Estimates for ideal, clean interfaces

| Formula | Theory | Remark | Work of separation [J/m²] |
|---|---|---|---|
| Pd7Se4(010) (P21212)/TiW(110) (Fd-3m) [bcc (110)] | ML-r2SCAN+rVV10 | - | 3.92 |
| ErMg(100) (Pm-3m)/FePt(001) (P4/mmm) | ML-r2SCAN+rVV10 | - | 3.95 |
| Yb(110) (Fm-3m)/TaC(100) (Fm-3m) | ML-r2SCAN+rVV10 | - | 1.77 |
| R-3m PtCoO2(01-12) on P-3m1 TiTe2(0001) | ML-r2SCAN+rVV10 | - | 0.58 |
| R-3m LiCoO2(0001) on Fddd RuGa2(001) | ML-r2SCAN+rVV10 | - | 1.15 |
| Im-3m V(110) on P21/m Ta2Se3(10-1) | ML-r2SCAN+rVV10 | - | 2.39 |
| I4/mmm TiAl3(101) on P6322 Ni3N(11-21) | ML-r2SCAN+rVV10 | - | 4.02 |
| R-3m Bi(01-12) on P213 RhSi(110) | ML-r2SCAN+rVV10 | - | 1.18 |
| Ho(0001) (P63/mmc)/NaI(100) (Fm-3m) | ML-r2SCAN+rVV10 | this method failed a lab check: work of separation | 0.43 |
| LaPd3(100) (Pm-3m)/ZrGe2(001) (Cmcm) | ML-r2SCAN+rVV10 | - | 3.09 |
| Pnnm FeAs2(010) on I4/mmm Bi2O2Se(103) | ML-r2SCAN+rVV10 | - | 0.57 |
| PtSe2(0001) (P-3m1)/SrZn2As2(0001) (P-3m1) | ML-r2SCAN+rVV10 | this method failed a lab check: work of separation | 0.44 |
| Ag(001) bonded to B-terminated MgB2(10−14) | ML-r2SCAN+rVV10 | this method has passed no lab check, and failed one on pairs that react | 1.79 |
| Pm-3m SrTl(110) on Pm-3m ScAl3(110) | ML-r2SCAN+rVV10 | - | 1.8 |
| Al(001) bonded to NbN(110) | ML-r2SCAN+rVV10 | this method has passed no lab check, and failed one on pairs that react | 2.93 |
| RuSb2(010) (Pnnm)/YNiSb(110) (F-43m) | ML-r2SCAN+rVV10 | - | 1.49 |
| P-6m2 WN(0001) on P42/n Nb3Si(100) | ML-r2SCAN+rVV10 | - | 5.42 |
| MoSi2(101) (I4/mmm)/Pt5Se4(001) (P21/c) | ML-r2SCAN+rVV10 | - | 1.79 |
| Fm-3m Co2MnAl(100) on P4/nmm LaSF(101) | ML-r2SCAN+rVV10 | this method failed a lab check: work of separation | 1.76 |
| Ta(110) (Im-3m)/Te2O5(001) (P21) | ML-r2SCAN+rVV10 | this method failed a lab check: work of separation | 3.73 |
| InS(100) (Pnnm)/GeSe(100) (Pnma) | ML-r2SCAN+rVV10 | - | 0.21 |
| Ca(110) (Fm-3m)/RuO2(100) (P42/mnm) | ML-r2SCAN+rVV10 | - | 4.59 |
| Ru5Si3(110) (Pbam)/Ga2Te5(101) (I4/m) | ML-r2SCAN+rVV10 | this method failed a lab check: work of separation | 2.2 |
| Pd(111) bonded to Zr-terminated SrZrO3(010) | ML-r2SCAN+rVV10 | this method failed a lab check: a work of adhesion's change between two substrates | 1.44 |